# Approximate values from a learned model for possibly hypothetical materials (not calculations)

We ran ML-HSE06 on O19 Sr8 Zn8 [No. 8] and found that its ε(0) is 14.8.